Machine-learned estimates follow: all values approximate what the named method would give, and none is a calculation or measurement. Some random noise has been added.

Based on ML-estimated HSE, the binding energy Eb for neutral pair from neutral constituents (positive = bound) for the Co_{i}–V_{Se} pair in 2H-tungsten(IV) selenide is estimated at 1.5 eV.
This section concerns Nb₃Ge (A15) on Si(111) with Mo at an interstitial site at the interface (remark: an idealized interface), whose dopant segregation energy in ML-estimated r²SCAN is -3.1 eV.
At the ML-estimated HSE level, the interstitial detachment energy (cost of moving the added interstitial far from the cluster, all species neutral) for N at an interstitial site added to a vacancy with three S on neighbouring lattice sites in diamond cubic Si is about 1.88 eV.
According to ML-estimated r²SCAN, the bulk-to-interface transfer energy (dopant energy at the best interface site minus that in the semiconductor) for the Na_i defect at the junction of NbIr and Si(110) (remark: an idealized interface) equals -1.9 eV.
Based on ML-estimated HSE, the pairing energy for neutral pair from neutral constituents (positive = bound) for a complex of interstitial N and an In-for-Ga substitution in wurtzite GaN (No. 186) is estimated at about 0.4 eV.
For the S interstitial at the Cu/Si(111) interface (remark: an idealized interface), the interface segregation energy expected from ML-estimated r²SCAN is -1.2 eV.
